Machine-learning estimates, not calculations

compound, theory, remark, interfacial work of separation [J/m²]
Mo2N(001)/rhombohedral CuAlO2(11-20) interface, estimated r2SCAN+rVV10, this method failed a lab check: work of separation, 1.8
Fm-3m Co2MnSi(110) on Cmcm LaRh(010), estimated r2SCAN+rVV10, -, 2.5
P63/mmc Ta2AlC(0001) on Fm-3m ScB12(111), estimated r2SCAN+rVV10, -, 8.1
KH(110)/Nb2O5(001) interface, estimated r2SCAN+rVV10, -, 0.9